Machine-learning estimates, not calculations

At the surrogate r2SCAN+rVV10 level, Pa-3 MgSe2(100) on P-3m1 ZrSe2(0001) shows a work of separation of 0.24 J/m².
At the surrogate r2SCAN+rVV10 level, P6$_3$/mmc MoTe$_2$(0001) deposited on Pnma Sr$_2$Ge(001) shows a work of separation of 0.65 J/m².
According to surrogate r2SCAN+rVV10, P6$_3$/mmc Ti$_2$AlC(0001) deposited on Imm2 Cu$_2$SnTe$_3$(101) has a work of separation of 2.9 J/m².
At the surrogate r2SCAN+rVV10 level, C2/c ZrMo2O8(20-1) on P63/mmc MgMoN2(0001) shows a work of separation of 2.01 J/m².
At the surrogate r2SCAN+rVV10 level, Fm$\bar{3}$m Pt(110) deposited on P6$_2$22 NbSi$_2$(10$\bar{1}$0) shows a work of separation of 6.18 J/m².
According to surrogate r2SCAN+rVV10, the Os(0001)/PbO(001) interface (remark: this method failed a lab check: a work of adhesion's change between two substrates) has a work of separation of 1.07 J/m².
According to surrogate r2SCAN+rVV10, Cmcm FeAl$_6$(001) deposited on Cmcm ZrSi$_2$(021) has a work of separation of 2.52 J/m².
According to surrogate r2SCAN+rVV10, the Pb(001)/Ti-terminated Ti$_2$SnC(0001) interface (remark: this method has passed no lab check, and failed one on pairs that react) has a work of separation of 2.52 J/m².
According to surrogate r2SCAN+rVV10, P6$_3$/mmc InGaO$_3$(0001) deposited on Cm ScAl$_3$N$_4$(010) [wurtzite (11-20)] has a work of separation of 2.95 J/m².
At the surrogate r2SCAN+rVV10 level, Pm-3m YMg(110) on Pnma Nb2C(201) shows a work of separation of 3.2 J/m².
At the surrogate r2SCAN+rVV10 level, P63/mmc Os(10-10) on F-43m ZnSe(100) (remark: this method failed a lab check: work of separation) shows a work of separation of 2.11 J/m².
At the surrogate r2SCAN+rVV10 level, R$\bar{3}$m PtCoO$_2$(0001) deposited on I4/m Zr$_5$Te$_4$(110) shows a work of separation of 3.47 J/m².
At the surrogate r2SCAN+rVV10 level, Fd$\bar{3}$m YPt$_2$(100) deposited on P$\bar{3}$m1 MgAl$_2$C$_2$(0001) (remark: this method failed a lab check: work of separation) shows a work of separation of 2.13 J/m².
According to surrogate r2SCAN+rVV10, P4$_2$/mnm IrO$_2$(110) deposited on P$\bar{4}$m2 HgCdTe$_2$(100) [zincblende (110)] (remark: this method failed a lab check: work of separation) has a work of separation of 1.44 J/m².
At the surrogate r2SCAN+rVV10 level, Fm$\bar{3}$m Pt(100) deposited on F$\bar{4}$3m ZnSe(100) (remark: this method failed a lab check: work of separation) shows a work of separation of 2.5 J/m².
At the surrogate r2SCAN+rVV10 level, Pm$\bar{3}$m FeNi$_3$(110) deposited on P4$_2$/nmc ZrO$_2$(100) (remark: this method failed a lab check: work of separation) shows a work of separation of 2.53 J/m².